Approximate values from a learned model for known or invented materials (not first-principles results):

Formula & Space group & Theory & Electron mass (along c) [m_e] \\
\hline
K2AmIO6 & R-3 & ML-DFT-r2SCAN & 4 \\